Surrogate-model predictions

According to ML-estimated HSE06, a nearest-neighbor pair of an Y_Ga substitution and S on the O site in monoclinic Ga2O3 has a binding energy of the pair in charge state +2 of -0.05 eV.
At the ML-HSE06 level, a nearest-neighbor pair of a Ti atom occupying a Hf site and Nb at a Hf site in monoclinic HfO2 in P21/c shows a pair binding energy (Nb_Hf(+1) + Ti_Hf(-1) → Nb_Hf–Ti_Hf(0)) of 0.34 eV.
At the ML-predicted HSE06 level, substitutional In on the Ga site adjacent to a single Hf atom replacing Ga in wurtzite GaN shows a binding energy at E_F = mid-gap of 0.02 eV.
According to ML-predicted HSE06, the nearest-neighbour pair of a single F atom replacing O and Be substituting for Si in alpha-quartz SiO2 in P3221 has an association energy for Be_Si(0) + F_O(+1) → Be_Si–F_O(+1) of 1.67 eV.
At the ML-HSE06 level, N on Si's site next to interstitial Si in diamond cubic Si shows a fixed-charge binding energy for N_Si(0) + Si_i(+1) → N_Si–Si_i(+1) of 3.59 eV.
According to estimated HSE06, C at a site normally held by O with Cu at a site normally held by Zr as its nearest neighbour in HfZrO4 in Pc (an ordered alloy) has a binding energy associated with C_O(0) + Cu_Zr(-2) → C_O–Cu_Zr(-2) of 2.02 eV.
According to surrogate HSE06, a complex of Ga occupying one Si site and an extra Co atom between lattice sites at nearest-neighbour separation in zinc-blende SiC has a complex binding energy for total charge 0 of 0.66 eV.
At the surrogate HSE06 level, F in place of one As atom next to a Si atom occupying an As site in zinc-blende BAs shows a complex binding energy with E_F at the valence band's top of 1.04 eV.
At the surrogate HSE06 level, a nearest-neighbor pair of substitutional Y on the Zn sublattice and Na at a Zn site in wurtzite ZnO in P63mc shows a binding energy when E_F lies at mid-gap of 0.5 eV.
According to surrogate HSE06, Fe on Zr's site next to Sn on Si's site in zircon, ZrSiO4 has a binding energy (positive if they attract) (Fe_Zr(+2) + Sn_Si(0) → Fe_Zr–Sn_Si(+2)) of 0.27 eV.
According to ML-estimated HSE06, substitutional Mn on the Al sublattice beside Ge at an Al site in wurtzite AlN in P63mc has an energy gain upon Ge_Al(+1) + Mn_Al(+1) → Ge_Al–Mn_Al(+2) of -0.46 eV.
At the surrogate HSE06 level, substitutional Au on the Ge site directly beside N substituting for Ge in zinc-blende SiGe in F-43m (an ordered alloy) shows a complex binding energy, Au_Ge(0) + N_Ge(0) → Au_Ge–N_Ge(0) of 0.93 eV.
At the ML-HSE06 level, a complex of Cl on the O site and a H atom at an interstitial site in orthorhombic Si2N2O shows a binding energy (positive if they attract) (Cl_O(+1) + H_i(-1) → Cl_O–H_i(0)) of 1.89 eV.
At the surrogate HSE06 level, Na at a site normally held by Al with Sr substituting for Al as its nearest neighbour in corundum (Al2O3) shows a binding energy (positive if they attract) (Na_Al(0) + Sr_Al(+1) → Na_Al–Sr_Al(+1)) of 1.71 eV.
At the ML-HSE06 level, a chromium atom at an interstitial site beside substitutional lithium on the calcium sublattice in fluorite CaF2 shows a binding energy at E_F = mid-gap of 1.18 eV.
At the ML-HSE06 level, a complex of In on the La sublattice and Ta on the La sublattice at nearest-neighbour separation in hexagonal La2O3 shows a reaction energy gain for In_La(-2) + Ta_La(-2) → In_La–Ta_La(-4) of 0.06 eV.
At the estimated HSE06 level, La occupying one Ga site directly beside one Si atom in place of a host Ga atom in In0.5Ga0.5As, with In and Ga in alternate (001) planes (the real alloy is mostly random) shows a binding energy (positive if they attract) (between neutral defects) of 0.11 eV.
At the ML-estimated HSE06 level, the Ga_N-Cr_i pair in beta-Si3N4 in P63/m shows a binding energy with the Fermi level at the valence band's top of -0.84 eV.
According to ML-estimated HSE06, In replacing a Ga atom paired with substitutional Na on the Ga sublattice in ZB GaAs has a binding energy (positive if they attract) (between neutral defects) of 0.06 eV.
At the ML-predicted HSE06 level, Te on the O sublattice and N at an interstitial site side by side in tetragonal SnO shows a binding energy (positive if they attract) (Te_O(0) + N_i(-1) → Te_O–N_i(-1)) of 0.04 eV.
At the estimated HSE06 level, the first-neighbour pair formed by the Hf_Al substitutional defect and I occupying one O site in rhombohedral LaAlO3 shows a complex binding energy with E_F at the valence band's top of -0.26 eV.
At the ML-HSE06 level, the Ga_Mg-P_Mg complex in MgO in Fm-3m shows an association energy for Ga_Mg(-1) + P_Mg(-1) → Ga_Mg–P_Mg(-2) of 1.38 eV.
According to estimated HSE06, Si substituting for Ge as a nearest neighbour of the C_O substitutional defect in quartz-type GeO2 has a binding energy of the +3 complex of 0.44 eV.
According to ML-predicted HSE06, the As_In-Zr_In complex in zinc-blende InP has an energy gain upon As_In(+2) + Zr_In(+1) → As_In–Zr_In(+3) of -0.51 eV.
At the surrogate HSE06 level, Ta substituting for Zn next to the N_i defect in zinc-blende ZnTe shows a fixed-charge binding energy (q = +1) of 0.4 eV.